Machine-learning estimates, not calculations

Bi(0001)/OsP2(010) interface
functional: ML-estimated r²SCAN+rVV10
remark: this method failed a lab check: work of separation
work of separation: 0.8 J/m²